{"formula": "Tl2SrSe2", "sg": "R-3m", "xc": "ML-r2SCAN and r2SCAN+rVV10", "electronic part of the relative permittivity (ε_el)": 7.39}
{"formula": "GaGe3N5", "sg": "P-6", "case": "Ga migration by the interstitial mechanism, charge: 3, path: the easiest", "xc": "ML-r2SCAN on a learned potential's paths", "diffusion barrier [eV]": 1.11}
{"formula": "ScNbO4(110) on MgF2(110)", "xc": "ML-r2SCAN+rVV10 with HSE06 band edges", "VBO (film relative to the substrate) [eV]": 2.46}
{"formula": "amorphous Ti63Fe15Mo22", "xc": "ML-r2SCAN", "remark": "a learned potential made the glass", "energy of formation [eV per atom]": 0.10}